Estimates from a network trained on simulations for known or invented materials (not simulated directly)

We ran ML-r²SCAN+rVV10 on In2S3Sr2 (I2_13, #199) and found that its electron effective mass is 0.5 m_e.
When Bi2SeTe2 (Imm2, #44) is calculated with ML-r²SCAN+rVV10, the electron effective mass is 0.17 m_e.
When In3Te3Tl (Pnnm, #58) is calculated with ML-r²SCAN+rVV10, the electron effective mass is 0.23 m_e.
When Au3GdO6 (R-3, #148) is calculated with ML-DFT (r2SCAN), the electron effective mass is 2.4 m_e.
We ran ML-r²SCAN+rVV10 on C14H8Cu2N6O (C2/c, #15) and found that its electron effective mass is 4 m_e.
When Ba2CdTe5Ti (R-3, #148) is calculated with ML-r²SCAN+rVV10, the electron effective mass is 1.7 m_e.
When HfO4Sn (P-1, #2) is calculated with ML-DFT (r2SCAN), the electron effective mass is 0.4 m_e.
We ran ML-DFT (r2SCAN) on CaMoO6Ti (P4_2nm, #102) and found that its electron effective mass is 2.1 m_e.